# Output of a DFT surrogate (not first-principles results)

Q: What does ML-HSE06 hybrid DFT give for monoclinic C4H6CdO2S4 (space group #15)?
A: The predicted E_gap is 3.6 eV.